Y<sub>2</sub>SiTe (P4/mmm) by ML-r2SCAN+rVV10 → predicted SOC-corrected band gap 0.00 eV
Al<sub>3</sub>Zn<sub>11</sub>Ga<sub>4</sub>Co<sub>2</sub>Cu<sub>6</sub> (R-3m) by ML-r2SCAN → predicted SOC-corrected band gap 0.00 eV
Ru<sub>5</sub>CuSi<sub>4</sub> (P4/mmm) by ML-r2SCAN → predicted SOC-corrected band gap 0.00 eV
Ti<sub>7</sub>HfC<sub>8</sub> (Fm-3m) by ML-r2SCAN → predicted SOC-corrected band gap 0.00 eV